Machine-learning estimates, not calculations

1. zinc-blende ZnSe (F-43m), Be on Zn's site next to interstitial Ni: estimated HSE06 Eb (energy released on pairing) for neutral pair from neutral constituents 0.21 eV
2. diamond-cubic Ge (Fd-3m), Be on Ge's site next to Be on Ge's site: ML-estimated HSE06 Eb (energy released on pairing) for (Be_Ge-Be_Ge)^{4-} from Be_Ge^{2-} + Be_Ge^{2-} -1.53 eV
3. HZO (Pc), defect pair of a La-for-Hf substitution and a Lu-for-Hf substitution, ordered alloy phase: ML-estimated HSE06 Eb (energy released on pairing) for Fermi level at the conduction band minimum -0.17 eV
4. β-silicon nitride, defect pair of a Si monovacancy and interstitial Li: estimated HSE06 Eb (energy released on pairing) for Fermi level in the middle of the gap 4.47 eV
5. calcium fluoride (Fm-3m), defect pair of an Al-for-Ca substitution and a Ga-for-F substitution: surrogate HSE06 Eb (energy released on pairing) for (Al_Ca-Ga_F)^{+} from Al_Ca^{+} + Ga_F^{0} 1.77 eV
6. zinc-blende InP (F-43m), Al on In's site next to Be on In's site: estimated HSE06 Eb (energy released on pairing) for Fermi level at the valence band maximum -0.06 eV
7. monoclinic ZrO2 (P21/c), In on Zr's site next to S on O's site: ML-estimated HSE06 Eb (energy released on pairing) for (In_Zr-S_O)^{5+} from In_Zr^{-} + S_O^{6+} 1.76 eV
8. alpha-Al2O3 (R-3c), C on Al's site next to Ga on O's site: surrogate HSE06 Eb (energy released on pairing) for (C_Al-Ga_O)^{2+} from C_Al^{+} + Ga_O^{+} 3.28 eV
9. diamond cubic Si (Fd-3m), S on Si's site next to interstitial Mn: surrogate HSE06 Eb (energy released on pairing) for (S_Si-Mn_i)^{0} from S_Si^{0} + Mn_i^{0} 1.5 eV
10. cubic indium oxide, defect pair of a Si-for-In substitution and a Te-for-O substitution: estimated HSE06 Eb (energy released on pairing) for (Si_In-Te_O)^{7+} from Si_In^{+} + Te_O^{6+} 0 eV
11. β-gallium oxide (C2/m), defect pair of a Li-for-Ga substitution and interstitial Na: ML-estimated HSE06 Eb (energy released on pairing) for (Li_Ga-Na_i)^{+} from Li_Ga^{0} + Na_i^{+} 0.72 eV
12. zinc-blende ZnS (F-43m), Ni on Zn's site next to Si on Zn's site: ML-estimated HSE06 Eb (energy released on pairing) for (Ni_Zn-Si_Zn)^{2-} from Ni_Zn^{2-} + Si_Zn^{0} 0.37 eV
13. zinc-blende SiGe, defect pair of an In-for-Ge substitution and a S-for-Ge substitution, ordered alloy phase: surrogate HSE06 Eb (energy released on pairing) for Fermi level in the middle of the gap 0.75 eV
14. zinc-blende GaAs (F-43m), Se on As's site next to interstitial Cl: ML-HSE06 Eb (energy released on pairing) for (Se_As-Cl_i)^{2+} from Se_As^{+} + Cl_i^{+} -0.15 eV
15. 2H-tungsten diselenide (P63/mmc), defect pair of a N-for-Se substitution and interstitial Be: ML-HSE06 Eb (energy released on pairing) for (N_Se-Be_i)^{+} from N_Se^{-} + Be_i^{2+} 2.04 eV
16. tetragonal SrTiO3 (I4/mcm), Sn on Sr's site next to interstitial Li: estimated HSE06 Eb (energy released on pairing) for (Sn_Sr-Li_i)^{3+} from Sn_Sr^{2+} + Li_i^{+} 0.18 eV